CsCrTeO6 (P312), (2-1-12) surface, from the bulk band edges; ML-DFT (r2SCAN); ionization energy 5.83 eV
ruthenium aluminide (110)–sodium oxide (111) interface; ML-r2SCAN+rVV10 with HSE06 band edges; Schottky barrier height for electrons 2.46 eV
S-Al-As-Si glass (21 at.% Al, 19 at.% As and 8 at.% Si, balance S); ML-r2SCAN+rVV10 (remark: a learned potential made the glass); E 31.5 GPa
C21H24O8S2 (P1, triclinic); ML-DFT (r2SCAN); effective mass of electrons 9.0 m₀